Surrogate-model predictions

| Crystal | Space group | Case | Theory | Remark | Result |
|---|---|---|---|---|---|
| AlAs | - | vanadium diffusing interstitially, neutral charge state | ML-estimated hybrid DFT (HSE06) | - | migration barrier 1.51 eV |
| zinc-blende SiGe | - | B_Ge-Zn_Ge complex, an ordered alloy | ML-predicted hybrid DFT (HSE06) | - | complex binding energy (positive = bound) for neutral defects -0.54 eV |
| wurtzite GaN | P63mc | Ca on Ga's site next to interstitial N | estimated hybrid DFT (HSE06) | - | complex binding energy (positive = bound) for Fermi energy at mid-gap 0.91 eV |
| Si | - | V_Si-Na_i complex | ML-estimated hybrid DFT (HSE06) | - | complex binding energy (positive = bound) for Fermi energy at the conduction band edge 1.46 eV |
| rhombohedral LaAlO3 | - | germanium diffusing interstitially, 2+ charge state | ML-hybrid DFT (HSE06) | - | migration barrier 1.41 eV |
| 3C-SiC | - | V_C-mediated As_C diffusion, 2- charge state | ML-predicted DFT (r2SCAN) | - | migration barrier 3.85 eV |
| HfSiO4 | I41/amd | Cu on Hf's site next to P on Si's site | surrogate hybrid DFT (HSE06) | - | complex binding energy (positive = bound) for Cu_Hf³⁻ + P_Si⁻ -> (Cu_Hf–P_Si)⁴⁻ -0.03 eV |
| AlN | - | S_N-O_i complex | ML-hybrid DFT (HSE06) | shallow levels aren't counted | charge-state transition level (+/-) referenced to the VBM 2.49 eV |
| ZnO | - | Cl_O-Sr_Zn complex | surrogate hybrid DFT (HSE06) | - | complex binding energy (positive = bound) for Fermi energy at the valence band edge -0.06 eV |
| HfZrO4 | No. 7 | P_O-Y_Zr complex, an ordered alloy | ML-estimated hybrid DFT (HSE06) | shallow levels aren't counted | charge-state transition level (2+/0) referenced to the VBM 2.65 eV |
| monoclinic ZrO2 | P21/c | Cd on Zr's site next to Se on O's site | ML-hybrid DFT (HSE06) | shallow levels aren't counted | charge-state transition level (0/2-) referenced to the VBM 2.27 eV |
| hexagonal La2O3 | No. 164 | Na_La-Sn_La complex | surrogate hybrid DFT (HSE06) | - | complex binding energy (positive = bound) for Na_La²⁻ + Sn_La³⁻ -> (Na_La–Sn_La)⁵⁻ -0.51 eV |